Wherever a method is named below, the value is a machine-learned estimate of what it would give, not a calculation or measurement. Some random noise has been added.

If surrogate HSE06 is used for a defect pair in monolayer WS2 with an extra Cr atom on the monolayer next to Sb at a site normally held by S, the resulting defect binding energy (pair and separate parts all uncharged, positive means bound) is about 1.7 eV.
Checked the surrogate HSE06 binding energy for a complex of Ti at a site normally held by In and a single W atom replacing In at nearest-neighbour separation in bixbyite In2O3 (remark: all defects neutral) and got about -0.8 eV.
Note on an extra Ru atom between lattice sites and B on the Ce sublattice side by side in CeO2 (Fm-3m): binding energy (neutral pair relative to its separate neutral parts, positive if bound) with surrogate HSE06 is 2.8 eV.
For the Pd-on-Al substitution as a nearest neighbour of one Ti atom in place of a host Al atom in AlN (P63mc) (remark: all defects neutral), the surrogate HSE06 defect-pair binding energy is 1.3 eV.
The pairwise binding energy that surrogate HSE06 assigns to Ti at a site normally held by Mo adjacent to an added Au atom on top of the layer in monolayer MoSe2 (remark: all defects neutral) is 0.68 eV.
The value we adopt for the surrogate HSE06 neutral-state binding energy of one F atom in place of a host O atom and substitutional Al on the Sn site on neighbouring sites in SnO (P4/nmm) is 1.5 eV.
With the surrogate HSE06 functional, the defect-defect binding energy for one As atom in place of a host Se atom with an extra C atom between lattice sites as its nearest neighbour in ZnSe (remark: all defects neutral) works out to 2.3 eV.
We report the surrogate HSE06 binding energy for the nearest-neighbour pair of P on the O sublattice and the B interstitial in α-Al2O3 (remark: all defects neutral) as about 6.4 eV.
